Machine-learning estimates, not calculations

According to ML-estimated HSE06, Au on C's site next to Ga on C's site in 3C-SiC has a reaction energy gain for Au_C(+1) + Ga_C(+1) → Au_C–Ga_C(+2) of 0.69 eV.